Surrogate-model predictions

1. P-6m2 ZrTe(10-10) on P42/nmc Zn3P2(100): ML-r²SCAN+rVV10 (remark: this method failed a lab check: work of separation) work of separation 0.6 J m-2
2. NdScO₃ (001)/rhombohedral BaTiO₃ (112̄0): ML-r²SCAN+rVV10 work of separation 2.9 J m-2
3. Sm₂O₂S (0001)/SnO₂ (100): ML-r²SCAN+rVV10 work of separation 1.4 J m-2
4. Zr₅Al₃C (0001)/Cs₂O (0001): ML-r²SCAN+rVV10 (remark: this method failed a lab check: work of separation) work of separation 0.5 J m-2
5. CrB (111)/KI (100): ML-r²SCAN+rVV10 (remark: this method failed a lab check: work of separation) work of separation 0.4 J m-2
6. CrO₂ (101)/SrCaGe (100): ML-r²SCAN+rVV10 (remark: this method failed a lab check: work of separation) work of separation 2.7 J m-2
7. Fm-3m Pb(100) on P-6m2 WN(0001): ML-r²SCAN+rVV10 work of separation 2.8 J m-2
8. Li (110)/Ni₃Ge (100): ML-r²SCAN+rVV10 work of separation 2.5 J m-2
9. I41md NbP(001) on I4/mmm BaO2(001): ML-r²SCAN+rVV10 (remark: this method failed a lab check: work of separation) work of separation 4.1 J m-2
10. HfW₂ (111)/Re (101̄0): ML-r²SCAN+rVV10 work of separation 6.4 J m-2
11. TaO₂ (100)/RhTe (101̄0): ML-r²SCAN+rVV10 work of separation 0.3 J m-2
12. BaHBr (001)/Ca₄Sb₂O (001): ML-r²SCAN+rVV10 work of separation 0.7 J m-2
13. C2/c BiO2(100) on Fm-3m CaO(100): ML-r²SCAN+rVV10 work of separation 0.5 J m-2
14. VP (101̄0)/Y₂BiO₂ (001): ML-r²SCAN+rVV10 work of separation 2.3 J m-2
15. Ba₂ZnSb₂ (010)/ZnCN₂ (110): ML-r²SCAN+rVV10 work of separation 0.8 J m-2
16. NiSi (001)/HoMg (100): ML-r²SCAN+rVV10 work of separation 3.3 J m-2
17. P4/mmm CuAu(101) on Fddd TiGe2(010): ML-r²SCAN+rVV10 work of separation 2.3 J m-2
18. P63mc CdS(10-10) on Fm-3m HoN(100): ML-r²SCAN+rVV10 work of separation 0.8 J m-2
19. Ta(110) on CaSnO3(001) (orthorhombic perovskite structure): ML-r²SCAN+rVV10 (remark: this method failed a lab check: a work of adhesion's change between two substrates) work of separation 4.2 J m-2
20. Cu (100)/V₂AlC (0001): ML-r²SCAN+rVV10 work of separation 4.4 J m-2
21. rock salt-structured NaCl (001)/Ir (001) interface: ML-r²SCAN+rVV10 (remark: this method failed a lab check: a work of adhesion's change between two substrates) work of separation 0.6 J m-2
22. P-3m1 Mg3Sb2(0001) on P6322 BaAl2O4(0001): ML-r²SCAN+rVV10 work of separation 1.6 J m-2
23. Pnma SrZrO3(101) on Fd-3m ZnAl2O4(100): ML-r²SCAN+rVV10 work of separation 2.4 J m-2
24. P6/mmm SrPd5(10-10) on P4/mbm Ta3B2(111): ML-r²SCAN+rVV10 work of separation 4.8 J m-2
25. Zr₃Te (101)/Mg₂NF (101): ML-r²SCAN+rVV10 (remark: this method failed a lab check: work of separation) work of separation 1.4 J m-2
26. InSe (0001) (P6̄m2)/cubic GeTe (110): ML-r²SCAN+rVV10 work of separation 0.3 J m-2
27. Zr₃Te (101)/Tb (101̄1): ML-r²SCAN+rVV10 work of separation 2.4 J m-2
28. Pm-3m FeNi3(110) on Pm-3n Mo3Ge(110): ML-r²SCAN+rVV10 work of separation 4.8 J m-2
29. hexagonal ZnS (0001)B/Sb₂Te₃ (0001): ML-r²SCAN+rVV10 work of separation 0.3 J m-2
30. ScRh₃ (110)/Nb₂Se₃ (101̄): ML-r²SCAN+rVV10 work of separation 2 J m-2
31. Sc₂Te₃ (001)/HoAuSn (110): ML-r²SCAN+rVV10 work of separation 1.2 J m-2
32. TiB (001)/InGaAs₂ (100) [zincblende (110)]: ML-r²SCAN+rVV10 (remark: this method failed a lab check: work of separation) work of separation 2.3 J m-2